Surrogate-model predictions for real and hypothetical materials:

cubic W3V intermetallic in #225, (100) slab by ML-DFT-r2SCAN => surface energy 3.70 J m-2
orthorhombic USiC2 in #62, (001) slab by ML-DFT-r2SCAN => surface energy 1.84 J m-2
cubic Sc13Cd4Ga12 intermetallic in #217, (310) slab by ML-DFT-PBEsol => surface energy 1.40 J m-2
MgZrO3 in Cmme, (100) surface by ML-DFT-r2SCAN => surface energy 0.89 J m-2